Machine-learning estimates, not calculations

Within surrogate HSE06, the (Fe_i + Ca_Si) complex in zircon-type ZrSiO4 (remark: shallow levels aren't counted) is found to have a donor level (+/0) above Ev of 2.2 eV.